Estimated by a model fitted to DFT

crystal	functional	remark	ideal work of separation [J/m2]
tetragonal Pt₂Si(112) on D019 Ti₃Al(0001)	estimated r²SCAN+rVV10	-	4.15
sulvanite-type Cu₃TaTe₄(110) on rhombohedral KDyS₂(101̄4)	estimated r²SCAN+rVV10	-	0.54
bct In(110) on cubic YNiBi(100)	estimated r²SCAN+rVV10	this method failed a lab check: work of separation	1.55
Fe(110) on GaPO4(01−12) (berlinite structure)	estimated r²SCAN+rVV10	this method failed a lab check: a work of adhesion's change between two substrates	1.73
TiSi₂(010) [Fddd] on cubic LiZn(110)	estimated r²SCAN+rVV10	-	2.16
Pm-3m SmRh(110) on Fm-3m Cu(111)	estimated r²SCAN+rVV10	-	2.89
Co(0001) on Pd2Si(11−21) (Fe2P structure)	estimated r²SCAN+rVV10	this method has passed no lab check, and failed one on pairs that react	3.41
Cmcm YGe3(010) on F-43m BeTe(100)	estimated r²SCAN+rVV10	this method failed a lab check: work of separation	1.97
tetragonal TiAl₃(112) on body-centered cubic Mo(110)	estimated r²SCAN+rVV10	-	4.71
Fm-3m Al(100) on Immm Na2PtO2(011)	estimated r²SCAN+rVV10	this method failed a lab check: work of separation	0.61
P42/mnm TaO2(110) on Pm-3m VIr3(111)	estimated r²SCAN+rVV10	-	2.31
cubic HoTl(100) on tetragonal Zr₃Te(100)	estimated r²SCAN+rVV10	-	2.64
tetragonal LaOF(100) on cubic TiPtGe(100)	estimated r²SCAN+rVV10	-	1.32
P-43m Cu3NbSe4(110) on Pnma CaSnO3(100)	estimated r²SCAN+rVV10	-	0.93
P2/c MgWO4(010) on Pnma SrY2O4(001)	estimated r²SCAN+rVV10	-	1.23
hexagonal LaCu₂(0001) on trigonal Er₂O₂Se(0001)	estimated r²SCAN+rVV10	this method failed a lab check: work of separation	1.52
cubic GeTe(100) on SiC(100) [F4̄3m]	estimated r²SCAN+rVV10	-	3.98
I4/mmm TaNi2(112) on P63/mmc WSe2(0001)	estimated r²SCAN+rVV10	this method failed a lab check: work of separation	1.17
Pd(111) on baddeleyite-structured HfO₂(001)	estimated r²SCAN+rVV10	this method failed a lab check: a work of adhesion's change between two substrates	1.35
I4/mmm VNi3(101) on P63/mmc NiSb(10-11)	estimated r²SCAN+rVV10	-	3.94
P-62m Pd2Ge(10-10) on Fm-3m Au(110)	estimated r²SCAN+rVV10	-	2.47
hexagonal Zr(101̄0) on trigonal CaMg₂N₂(101̄1)	estimated r²SCAN+rVV10	this method failed a lab check: work of separation	1.9
Hf(0001) on TiSi(001)	estimated r²SCAN+rVV10	this method has passed no lab check, and failed one on pairs that react	3.4
cubic HoTl(100) on CsCl-type HoMg(110)	estimated r²SCAN+rVV10	-	2.16
P6/mmm VB2(10-12) on Fm-3m Pd(100)	estimated r²SCAN+rVV10	-	4.52
P21/c XeF3(10-1) on F-43m InP(111)B	estimated r²SCAN+rVV10	-	2.18
P213 CoSi(100) on Fm-3m LaTe(100)	estimated r²SCAN+rVV10	-	2.22
hexagonal Re(101̄0) on cubic BaZrO₃(110)	estimated r²SCAN+rVV10	this method failed a lab check: work of separation	1.7
Pnma Ca2Sn(001) on Fm-3m LiBr(100)	estimated r²SCAN+rVV10	-	0.5
orthorhombic Pt₂Ge₃(100) on orthorhombic TiGe₂(111)	estimated r²SCAN+rVV10	-	2.27
rock-salt NbN(100) on tetragonal Cu₂HgSiTe₄(001)	estimated r²SCAN+rVV10	this method failed a lab check: work of separation	1.05
cubic KBr(100) on tetragonal Sr₄As₂O(101)	estimated r²SCAN+rVV10	-	0.45